# Machine-learning estimates for real and hypothetical materials (not simulated directly)

According to ML-r2SCAN, Mg6AuZn (space group I4/mmm) has a predicted bandgap energy of 0.00 eV. According to ML-r²SCAN+rVV10 with HSE06 band edges, P63/mmc BN(0001) on P42/mnm SnO2(100), fit 3 has a ΔEv (BN relative to SnO2) of 2.34 eV. According to ML-r²SCAN+rVV10, neutral V_Ba in Ba2BiBS5 (space group Cmc21) (Ba-rich) has a formation energy E_f of 7.00 eV. At the ML-r²SCAN+rVV10 level, amorphous Si0.317B0.683:H (37 at.% H, ρ = 1.798 g/cm³) (remark: a learned potential made the glass) shows a formation energy of 0.10 eV per atom. At the ML-r²SCAN+U level, Rb5LiNiSi2O8 (space group C2/c) shows a predicted bandgap energy of 2.97 eV. At the ML-r2SCAN level, Ce3GeSi4 (space group Amm2) shows a bulk elastic modulus of 75 GPa. At the ML-r²SCAN+rVV10 level, tetragonal ZrS (001)/monoclinic Bi2Se3O10 (110), fit 2 (remark: this method failed a lab check) shows an ideal work of separation (W_sep) of 0.75 J/m^2. According to ML-r²SCAN+rVV10, CaYAsSe(01-15) surface (space group R3m) has an ionization energy of 4.28 eV.